Surrogate-model predictions

ML-estimated r2SCAN+rVV10 predicts that V₃Si(100) on top of LaZn(100) has a work per unit area to separate the interface into two free surfaces of 3 J/m2.

ML-estimated r2SCAN+rVV10 predicts that LaSb(100) on top of TaON(111̄) (remark: this method failed a lab check: work of separation) has a work per unit area to separate the interface into two free surfaces of 1 J/m2.

ML-estimated r2SCAN+rVV10 gives ZnSiAs₂(110) on top of Na₃OCl(110) a work per unit area to separate the interface into two free surfaces of 0.7 J/m2.

ML-estimated r2SCAN+rVV10 predicts that ZrSi₂(010) on top of Sr₃V₂O₈(011̄2) (remark: this method failed a lab check: work of separation) has a work per unit area to separate the interface into two free surfaces of 1.3 J/m2.

ML-estimated r2SCAN+rVV10 predicts that CsCl(110) on top of MgSiAs₂(101) has a work per unit area to separate the interface into two free surfaces of 0.5 J/m2.

ML-estimated r2SCAN+rVV10 predicts that TmMg(110) on top of CoSi₂(110) has a work per unit area to separate the interface into two free surfaces of 3.8 J/m2.

ML-estimated r2SCAN+rVV10 predicts that LaRh(010) on top of Th₂N₂Te(103) (remark: this method failed a lab check: work of separation) has a work per unit area to separate the interface into two free surfaces of 1.1 J/m2.

ML-estimated r2SCAN+rVV10 gives SrVO₃(110) with an Ir(001) overlayer (remark: this method has passed no lab check, and failed one on pairs that react) a reversible work per unit area to separate the interface into two free surfaces of 1.8 J/m2.

ML-estimated r2SCAN+rVV10 predicts that Na₂Se(111) on top of RbHoSe₂(101̄4) has a work per unit area to separate the interface into two free surfaces of 0.4 J/m2.

ML-estimated r2SCAN+rVV10 predicts that P-62m Pd2Ge(10-10) on P63/mmc Os(10-11) has a work per unit area to separate the interface into two free surfaces of 4.2 J/m2.

ML-estimated r2SCAN+rVV10 predicts that VC(110) with a TiAl(101) overlayer (remark: this method has passed no lab check, and failed one on pairs that react) has a reversible work per unit area to separate the interface into two free surfaces of 4.8 J/m2.

ML-estimated r2SCAN+rVV10 predicts that Pnnm PtO2(110) on R-3 Ba2BiSbO6(01-12) has a work per unit area to separate the interface into two free surfaces of 1.2 J/m2.